Predictions of a model fitted to DFT for materials that may not exist (not first-principles results).

Crystal, Symmetry, Case, Method, Remark, Result
I4/mmm TaNi2(001) on I41/amd ScVO4(101), -, -, ML-r2SCAN+rVV10 with HSE06 band edges, this method failed a lab check, n-type SBH 0.4 eV
Hf₃GaAlGe₂, "Imm2, No. 44", -, ML-r²SCAN, -, B0 131 GPa
YInSnCl₆, "P312, No. 149", -, ML-r2SCAN+rVV10, -, valence-band hole effective mass 1.6 m₀
aluminium nitride (AlN), "P6₃mc, No. 186", zirconium dopant on an aluminum site, ML-HSE, further charges may be stable, trap level Et − Ev (0/−1) 5.3 eV
amorphous Dy0.8Si0.2O1.6 on 4H-SiC, -, -, ML-r2SCAN with hybrid band edges, a learned potential made the glass; this method failed a lab check; 4f levels left out, conduction band discontinuity (insulator relative to the semiconductor) 0.6 eV
"HgₓMg₁₋ₓS (x = 0.375)/In₀.₄₃₇₅Al₀.₄₃₇₅Ga₀.₁₂₅Sb heterojunction, (001) orientation, at the in-plane lattice constant of GaSb", -, -, ML-HSE06 + SOC, this method failed a lab check, electron barrier from the first layer into the second layer 0.8 eV
PdGa₅ on a CdZnTe₂ (110) substrate, -, -, ML-r²SCAN, -, interface energy 0.4 J/m^2
ZnAsN, "I2₁2₁2₁, No. 24", -, ML-r2SCAN+rVV10, -, B0 74 GPa
"ZnSe₁₋ₓTeₓ (x = 0.3125)/AlₓGa₁₋ₓAs (x = 0.125) heterojunction, (001) orientation, at the in-plane lattice constant of AlAs₀.₇₅P₀.₂₅", -, -, ML-HSE06 + SOC, this method failed a lab check, electron barrier from the first layer into the second layer -0.1 eV
a-ZrO₂–CaTl interface, -, -, ML-r²SCAN, a learned potential made the glass, unrelaxed W_sep 2.6 J/m^2
Al2CuZn2Ga, P4/mmm, (103) surface, ML-RPBE, -, ΔE_C (RPBE) 3.1 eV
Sr26CaO27, Fm-3m, -, ML-r²SCAN, without LO-TO splitting, highest phonon wavenumber at q = 0 (without LO–TO splitting) 457 cm^-1
"AlₓGa₁₋ₓP (x = 0.5625)/InAs heterojunction, (001) orientation, at the in-plane lattice constant of GaAs", -, -, ML-HSE06 + SOC, this method failed a lab check, electron barrier from the first layer into the second layer -0.5 eV
film of Ce (001) on ZnF₂ (110) (rutile structure), -, -, ML-r2SCAN+rVV10 with HSE06 band edges, -, n-type SBH 0.7 eV
film of a-Sr₀.₇B₀.₃O₁.₁₅ on InAlAs₂, -, -, ML-r2SCAN with hybrid band edges, a learned potential made the glass; this method failed a lab check, conduction band discontinuity (insulator relative to the semiconductor) 1.6 eV
germanium(II) telluride (GeTe), "R3m, No. 160", aluminum dopant on a germanium site, ML-r2SCAN+rVV10 with HSE06 band edges, further charges may be stable, trap level Et − Ev (0/−1) 0.3 eV